1. V3La2Rb3O12 (space group C2/c): ML-r²SCAN electron effective mass 6.0 m0
2. Hf2HoNaO6 (space group Imm2): ML-r²SCAN+rVV10 electron effective mass 0.71 m0